Machine-learning estimates, not calculations

A pair made of Si substituting for O and Ga substituting for Sn in alpha-SnO (space group #129) was studied in ML-estimated HSE (remark: shallow levels aren't counted), where its transition level above valence band (+5/+3) equals 0.01 eV.
Within surrogate HSE, diffusion of Si-site Bi via Si vacancies in diamond-cubic Si (space group #227) (neutral) is found to have a migration barrier of 1.96 eV.
Within estimated HSE, a pair made of Ge substituting for Ga and Ge substituting for Ga in cubic GaP is found to have a binding energy (positive if they attract) (Fermi level at the conduction band's bottom) of -0.33 eV.
A pair made of a Co interstitial defect and Ti substituting for Mg in B1 MgO was studied in ML-HSE, where its binding energy (positive if they attract) (Ti_Mg(+2) + Co_i(+1) → Ti_Mg–Co_i(+3)) equals -0.7 eV.
Within ML-HSE, a pair made of a Li interstitial defect and Se substituting for O in monoclinic HfO₂ (remark: shallow levels aren't counted) is found to have a transition level above valence band (+7/+5) of 0.53 eV.
Within ML-HSE, a pair made of a Mn interstitial defect and Ca substituting for Ga in wurtzite GaN (space group #186) is found to have a binding energy (positive if they attract) (Fermi level at the conduction band's bottom) of 0.38 eV.
A pair made of Zn substituting for W and Ta substituting for W in 2H-WSe₂ (space group #194) was studied in estimated HSE, where its binding energy (positive if they attract) (Fermi level at the conduction band's bottom) equals -1.17 eV.
A pair made of a K interstitial defect and Be substituting for Zr in monoclinic ZrO₂ was studied in ML-estimated HSE (remark: shallow levels aren't counted), where its transition level above valence band (+1/-1) equals 1.23 eV.
Within ML-HSE, diffusion of interstitial Sn in anatase TiO₂ (space group #141) (neutral) is found to have a migration barrier of 1.04 eV.
Within surrogate HSE, a pair made of Zn substituting for C and O substituting for C in 4H-SiC (remark: shallow levels aren't counted) is found to have a transition level above valence band (+2/+1) of 0.46 eV.
A pair made of Zr substituting for Al and Be substituting for Al in alpha-Al₂O₃ (space group #167) was studied in ML-predicted HSE (remark: shallow levels aren't counted), where its transition level above valence band (0/-1) equals 6.58 eV.
Within ML-HSE, a pair made of K substituting for La and Cl substituting for O in hexagonal La₂O₃ (space group #164) (remark: shallow levels aren't counted) is found to have a transition level above valence band (-1/-2) of 5.12 eV.
A pair made of Zr substituting for La and Y substituting for Al in rhombohedral LaAlO₃ was studied in ML-estimated HSE, where its binding energy (positive if they attract) (between neutral defects) equals 0.35 eV.
Within ML-HSE, a pair made of Sc substituting for Si and Fe substituting for Si in alpha-quartz SiO₂ (space group #154) is found to have a binding energy (positive if they attract) (Fe_Si(-1) + Sc_Si(-1) → Fe_Si–Sc_Si(-2)) of -1.04 eV.
Within ML-estimated HSE, La on Al's site next to Mg on Al's site in wurtzite AlN (space group P63mc) (remark: shallow levels aren't counted) is found to have a transition level above valence band (0/-1) of 1.21 eV.
Ag on Zn's site next to Ge on Zn's site in wurtzite ZnO (space group P63mc) was studied in estimated HSE, where its binding energy (positive if they attract) (Ag_Zn(-1) + Ge_Zn(+2) → Ag_Zn–Ge_Zn(+1)) equals 1.13 eV.
A pair made of P substituting for O and Na substituting for Be in bromellite (BeO) was studied in estimated HSE, where its binding energy (positive if they attract) (Na_Be(+1) + P_O(+3) → Na_Be–P_O(+4)) equals 4.54 eV.
A pair made of a C interstitial and a Te substitutional in cubic C (space group #227) was studied in ML-predicted HSE, where its binding energy (positive if they attract) (Te_C(+2) + C_i(0) → Te_C–C_i(+2)) equals 1.6 eV.
Within ML-predicted HSE, a pair made of a N interstitial defect and Cu substituting for Ga in zinc-blende GaAs (space group #216) is found to have a binding energy (positive if they attract) (Fermi level at mid-gap) of 0.73 eV.
Within ML-estimated HSE, a pair made of a Co interstitial defect and Cl substituting for O in bixbyite In₂O₃ is found to have a binding energy (positive if they attract) (between neutral defects) of -0.44 eV.
A pair made of In substituting for Zr and In substituting for Hf in monoclinic HfZrO₄ (space group #7) (ordered alloy phase) was studied in ML-estimated HSE, where its binding energy (positive if they attract) (Fermi level at the conduction band's bottom) equals -0.08 eV.
Diffusion of interstitial K in hexagonal BN (space group #194) (+1 charge state) was studied in ML-r²SCAN, where its migration barrier equals 0.28 eV.